Surrogate-model predictions

Calculations on a film of Hf(0001) on TaB(111) with ML-r²SCAN+rVV10 yield an interface separation energy of 5 J/m2. Calculations on a film of NbPd3(112) on ZrTe(10-11) with ML-r²SCAN+rVV10 yield an interface separation energy of 2.8 J/m2. With ML-r²SCAN+rVV10, we obtain for a film of Pt2Te3(0001) on LaSeF(0001) (remark: this method failed a lab check: work of separation) an interface separation energy of 0.5 J/m2. Calculations on a film of TiSi(001) on Ta2O5(100) with ML-r²SCAN+rVV10 (remark: this method failed a lab check: work of separation) yield an interface separation energy of 1.2 J/m2. With ML-r²SCAN+rVV10, we obtain for a film of ZnGeN2(010) on Bi2SiO5(100) an interface separation energy of 2.5 J/m2. Calculations on a film of Cs2GeF6(111) on Rb2Se(111) with ML-r²SCAN+rVV10 yield an interface separation energy of 0.2 J/m2. With ML-r²SCAN+rVV10, we obtain for Cmcm HfTe5(021) on Pbcm TlF(001) (remark: this method failed a lab check: work of separation) an interface separation energy of 0.3 J/m2. Calculations on a film of LaCu2(10-11) on YSi(111) with ML-r²SCAN+rVV10 yield an interface separation energy of 1.9 J/m2. Calculations on a film of GaAs(110) on CaCrO4(101) with ML-r²SCAN+rVV10 yield an interface separation energy of 0.6 J/m2. With ML-r²SCAN+rVV10, we obtain for F-43m AlSb(110) on P-43m Cu3VS4(110) an interface separation energy of 0.8 J/m2. Calculations on a film of cubic C(110) on Mg2Ge(110) with ML-r²SCAN+rVV10 yield an interface separation energy of 2.4 J/m2. With ML-r²SCAN+rVV10, we obtain for Pm-3m ScRh3(111) on Pnma Fe3C(110) an interface separation energy of 4.4 J/m2.